interface between crystalline Tl3Ag and HfO2 by ML-r²SCAN (remark: a learned potential made the glass) → unrelaxed work of adhesion 0.3 J/m²
monoclinic Li4In3Zr7Pt8Cu3Sn6Sb4 in P2, (1 0 -1) facet by ML-r²SCAN → E_vac − E_VBM 3.9 eV
cubic Cu3TaS4(110) covered by hexagonal YCu5(10-10) by ML-r2SCAN+rVV10 with HSE06 band edges (remark: this method failed a lab check) → ΦBn 1.0 eV
Nb5Ir4Pd6S5 in Cmcm, (010) surface by ML-r²SCAN → E_surf 0.2 J/m²